1. ThHfSnO6 [Pna21], (221) surface, from the bulk band edges: ML-DFT (r2SCAN) IP 7.12 eV